Surrogate-model predictions for possibly hypothetical materials (not simulated directly)

With ML-HSE06 + SOC, we obtain for the SiGe (62.5% Ge)/SiGe (68.75% Ge) heterojunction (substrate: Si0.5Ge0.5(001)) (remark: this method failed a lab check) a conduction band discontinuity ΔEc (positive if higher in Si0.3125Ge0.6875) of 0.03 eV.

Calculations on the AlGaP (6.25% Al)/InGaP (68.75% In) heterojunction (substrate: GaAs(001)) with ML-HSE06 + SOC (remark: this method failed a lab check) yield a conduction band discontinuity ΔEc (positive if higher in In0.6875Ga0.3125P) of -0.04 eV.

Calculations on the InAlN (37.5% In)/InAlN (12.5% In) heterojunction (substrate: Al0.1875Ga0.8125N(10−10)) with ML-HSE06 + SOC (remark: this method failed a lab check) yield a conduction band discontinuity ΔEc (positive if higher in In0.125Al0.875N) of 0.94 eV.

Calculations on the InP/InAlAs (12.5% In) heterojunction (substrate: MgSe0.3125Te0.6875(001)) with ML-HSE06 + SOC (remark: this method failed a lab check) yield a conduction band discontinuity ΔEc (positive if higher in In0.125Al0.875As) of 0.44 eV.

Calculations on the GaAsP (50% P)/CdS heterojunction (substrate: GaAs0.625P0.375(001)) with ML-HSE06 + SOC (remark: this method failed a lab check) yield a conduction band discontinuity ΔEc (positive if higher in CdS) of -0.97 eV.

With ML-HSE06 + SOC, we obtain for the In0.125Ga0.875As0.1875Sb0.8125/In0.0625Al0.5625Ga0.375Sb heterojunction (substrate: GaSb(001)) (remark: this method failed a lab check) a conduction band discontinuity ΔEc (positive if higher in In0.0625Al0.5625Ga0.375Sb) of 0.72 eV.

Calculations on the GaAsP (6.25% P)/InP heterojunction (substrate: GaAs(001)) with ML-HSE06 + SOC (remark: this method failed a lab check) yield a conduction band discontinuity ΔEc (positive if higher in InP) of -0.17 eV.

Calculations on the HgCdSe (56.25% Hg)/MgSe heterojunction (substrate: MgS0.1875Se0.8125(110)) with ML-HSE06 + SOC (remark: this method failed a lab check) yield a conduction band discontinuity ΔEc (positive if higher in MgSe) of 1.72 eV.

With ML-HSE06 + SOC, we obtain for In0.5Ga0.5As/In0.375Al0.625P on InP(001) (remark: this method failed a lab check) a conduction band discontinuity ΔEc (positive if higher in In0.375Al0.625P) of 0.53 eV.

Calculations on the In0.25Ga0.75As0.3125Sb0.6875/InGaSb (68.75% In) heterojunction (substrate: In0.625Al0.375Sb(001)) with ML-HSE06 + SOC (remark: this method failed a lab check) yield a conduction band discontinuity ΔEc (positive if higher in In0.6875Ga0.3125Sb) of 0.29 eV.

Calculations on the SiGe (18.75% Ge)/GaAsSb (12.5% Sb) heterojunction (substrate: Si0.75Ge0.25(110)) with ML-HSE06 + SOC (remark: this method failed a lab check) yield a conduction band discontinuity ΔEc (positive if higher in GaAs0.875Sb0.125) of 0.24 eV.

With ML-HSE06 + SOC, we obtain for Ge/In0.125Al0.5Ga0.375As on Si0.25Ge0.75(001) (remark: this method failed a lab check) a conduction band discontinuity ΔEc (positive if higher in In0.125Al0.5Ga0.375As) of 0.19 eV.

Calculations on the GaAs/SiGe (68.75% Ge) heterojunction (substrate: Ge(001)) with ML-HSE06 + SOC (remark: this method failed a lab check) yield a conduction band discontinuity ΔEc (positive if higher in Si0.3125Ge0.6875) of -0.09 eV.

With ML-HSE06 + SOC, we obtain for the GaAs/AlGaAs (43.75% Al) heterojunction (substrate: In0.25Ga0.75As(001)) (remark: this method failed a lab check) a conduction band discontinuity ΔEc (positive if higher in Al0.4375Ga0.5625As) of 0.39 eV.

Calculations on the Al0.0625Ga0.9375As0.8125Sb0.1875/MgSSe (18.75% Se) heterojunction (substrate: GaAs(001)) with ML-HSE06 + SOC (remark: this method failed a lab check) yield a conduction band discontinuity ΔEc (positive if higher in MgS0.8125Se0.1875) of 0.39 eV.

Calculations on the In0.375Al0.625P0.9375Sb0.0625/In0.1875Al0.5Ga0.3125As heterojunction (substrate: GaSb(001)) with ML-HSE06 + SOC (remark: this method failed a lab check) yield a conduction band discontinuity ΔEc (positive if higher in In0.1875Al0.5Ga0.3125As) of -0.05 eV.

With ML-HSE06 + SOC, we obtain for the Al0.25Ga0.75As0.8125P0.1875/In0.4375Al0.5625As0.375P0.625 heterojunction (substrate: AlP(001)) (remark: this method failed a lab check) a conduction band discontinuity ΔEc (positive if higher in In0.4375Al0.5625As0.375P0.625) of -0.39 eV.

Calculations on the SiGe (50% Ge)/SiGe (21.875% Ge) heterojunction (substrate: Si0.96Ge0.04(110)) with ML-HSE06 + SOC (remark: this method failed a lab check) yield a conduction band discontinuity ΔEc (positive if higher in Si0.78125Ge0.21875) of -0.07 eV.

With ML-HSE06 + SOC, we obtain for the AlAsSb (31.25% Sb)/In0.5Ga0.5As0.9375P0.0625 heterojunction (substrate: InP(001)) (remark: this method failed a lab check) a conduction band discontinuity ΔEc (positive if higher in In0.5Ga0.5As0.9375P0.0625) of -0.72 eV.

Calculations on the GaPSb (62.5% Sb)/Ge heterojunction (substrate: InP(001)) with ML-HSE06 + SOC (remark: this method failed a lab check) yield a conduction band discontinuity ΔEc (positive if higher in Ge) of -0.49 eV.

Calculations on the In0.0625Al0.6875Ga0.25N/GaN heterojunction (substrate: Al0.375Ga0.625N(10−10)) with ML-HSE06 + SOC (remark: this method failed a lab check) yield a conduction band discontinuity ΔEc (positive if higher in GaN) of -0.49 eV.

Calculations on the InGaAs (18.75% In)/AlGaSb (56.25% Al) heterojunction (substrate: InAs(110)) with ML-HSE06 + SOC (remark: this method failed a lab check) yield a conduction band discontinuity ΔEc (positive if higher in Al0.5625Ga0.4375Sb) of 1.33 eV.

Calculations on the GaAs0.5P0.25Sb0.25/InAlAs (75% In) heterojunction (substrate: InP(110)) with ML-HSE06 + SOC (remark: this method failed a lab check) yield a conduction band discontinuity ΔEc (positive if higher in In0.75Al0.25As) of -0.01 eV.

With ML-HSE06 + SOC, we obtain for the InAsP (93.75% P)/AlAsSb (12.5% Sb) heterojunction (substrate: Si(001)) (remark: this method failed a lab check) a conduction band discontinuity ΔEc (positive if higher in AlAs0.875Sb0.125) of 0.11 eV.

Calculations on the AlGaAs (6.25% Al)/HgZnS (31.25% Hg) heterojunction (substrate: InP(001)) with ML-HSE06 + SOC (remark: this method failed a lab check) yield a conduction band discontinuity ΔEc (positive if higher in Hg0.3125Zn0.6875S) of -0.17 eV.

Calculations on the InSb/InAlSb (87.5% In) heterojunction (substrate: InSb(001)) with ML-HSE06 + SOC (remark: this method failed a lab check) yield a conduction band discontinuity ΔEc (positive if higher in In0.875Al0.125Sb) of 0.12 eV.

Calculations on the AlAsP (50% P)/ZnSe heterojunction (substrate: ZnSe(001)) with ML-HSE06 + SOC (remark: this method failed a lab check) yield a conduction band discontinuity ΔEc (positive if higher in ZnSe) of 0.11 eV.

Calculations on the InAlSb (37.5% In)/CdSe heterojunction (substrate: GaSb(001)) with ML-HSE06 + SOC (remark: this method failed a lab check) yield a conduction band discontinuity ΔEc (positive if higher in CdSe) of -1.20 eV.

Calculations on the InAsP (43.75% P)/InAsP (75% P) heterojunction (substrate: GaAs0.5P0.5(001)) with ML-HSE06 + SOC (remark: this method failed a lab check) yield a conduction band discontinuity ΔEc (positive if higher in InAs0.25P0.75) of 0.14 eV.

With ML-HSE06 + SOC, we obtain for the Zn0.375Mg0.625S0.1875Te0.8125/CdSe heterojunction (substrate: MgS0.25Te0.75(001)) (remark: this method failed a lab check) a conduction band discontinuity ΔEc (positive if higher in CdSe) of -1.30 eV.

Calculations on the AlGaN (18.75% Al)/InGaN (12.5% In) heterojunction (substrate: Al0.4375Ga0.5625N(0001)) with ML-HSE06 + SOC (remark: this method failed a lab check) yield a conduction band discontinuity ΔEc (positive if higher in In0.125Ga0.875N) of -0.59 eV.

Calculations on the InGaAs (75% In)/In0.625Al0.1875Ga0.1875As heterojunction (substrate: Zn0.625Cd0.375Se(001)) with ML-HSE06 + SOC (remark: this method failed a lab check) yield a conduction band discontinuity ΔEc (positive if higher in In0.625Al0.1875Ga0.1875As) of 0.27 eV.